{"compound": "Ir3BaO8", "space_group": "C2/m", "system": "(001) face, from the bulk band edges", "method": "ML-r2SCAN+U", "IP [eV]": 2.9}
{"compound": "Cu(YF4)2", "space_group": "C2/m", "system": "(010) surface, from the bulk band edges", "method": "ML-r2SCAN+rVV10", "IP [eV]": 7.8}
{"compound": "NaCrV2O7", "space_group": "C2", "system": "(10-4) surface, from the bulk band edges", "method": "ML-DFT-r2SCAN", "IP [eV]": 6.9}
{"compound": "CaEuCN2Br2", "space_group": "Cm", "system": "(001) face, from the bulk band edges", "method": "ML-DFT-HSE06", "IP [eV]": 4.8}
{"compound": "Ba2SiS4", "space_group": "P21/c", "system": "(10-1) surface, from the bulk band edges", "method": "ML-r2SCAN+rVV10", "IP [eV]": 4.8}
{"compound": "Rb2KNpO5", "space_group": "Immm", "system": "(015) surface, from the bulk band edges", "method": "ML-DFT-r2SCAN", "IP [eV]": 4.2}
{"compound": "Te2SO7", "space_group": "Pmn21", "system": "(010) face, from the bulk band edges", "method": "ML-DFT-HSE06", "IP [eV]": 9.1}
{"compound": "Mg2BaAs2", "space_group": "P-3m1", "system": "(0001) face, from the bulk band edges", "method": "ML-r2SCAN+rVV10", "IP [eV]": 4.0}
{"compound": "TiOBr", "space_group": "Pmmn", "system": "(001) surface, from the bulk band edges", "method": "ML-r2SCAN+U+rVV10", "IP [eV]": 5.9}
{"compound": "KSb2PO12S2", "space_group": "P-1", "system": "(011) face, from the bulk band edges", "method": "ML-DFT-r2SCAN", "IP [eV]": 7.0}
{"compound": "Cu3DyS3", "space_group": "R-3", "system": "(0001) face, from the bulk band edges", "method": "ML-DFT-r2SCAN", "remark": "4f levels left out", "IP [eV]": 5.0}
{"compound": "TiMg2O4", "space_group": "Fd-3m", "system": "(210) face, from the bulk band edges", "method": "ML-DFT-HSE06", "IP [eV]": 8.4}
{"compound": "AuSbS2", "space_group": "P21/c", "system": "(10-1) surface, from the bulk band edges", "method": "ML-r2SCAN+rVV10", "IP [eV]": 5.4}
{"compound": "Sr8PdSi2O14", "space_group": "C2", "system": "(001) surface, from the bulk band edges", "method": "ML-DFT-r2SCAN", "IP [eV]": 3.9}
{"compound": "Ca3BaS4", "space_group": "Cmc21", "system": "(010) face, from the bulk band edges", "method": "ML-DFT-HSE06", "IP [eV]": 5.2}
{"compound": "BiTe2Br4", "space_group": "P-1", "system": "(-111) face, from the bulk band edges", "method": "ML-DFT-HSE06", "IP [eV]": 7.0}